elemental tin in Pm-3n, cubic, isolated Al impurity
functional: ML-DFT (r2SCAN)
heat of solution ΔH_sol from the pure element: 0.4 eV

Ti2Ni3RhAl2 in P3m1, trigonal
functional: ML-DFT (r2SCAN)
bulk modulus B: 179 GPa

SbPSeS2 in P21/c, at 300 K
functional: ML-DFT (r2SCAN)
lattice thermal conductivity κ_pure of isotopically pure material: 1.2 W/(m K)

monolayer WSe2 on Y(10-10)
functional: ML-r²SCAN+rVV10 with HSE06 band edges
remark: this method failed a lab check
φ_Bn: 0.8 eV

WSeO in P-3m1, (0001) surface, from the bulk band edges
functional: ML-hybrid DFT (HSE06)
ionization potential (IP): 5.6 eV

HfMg3Pt3 in R3m, rhombohedral
functional: ML-DFT (r2SCAN)
plasma energy ħω_p: 3.9 eV

In0.3125Al0.6875As0.4375Sb0.5625/In0.625Al0.375As0.5Sb0.5 (substrate: GaSb(001))
functional: ML-HSE06 + SOC
remark: this method failed a lab check
conduction band step from the first layer to the second layer: -0.4 eV

GaInO3 in R-3, (0001) surface, from the bulk band edges
functional: ML-DFT (r2SCAN)
ionization potential (IP): 6.9 eV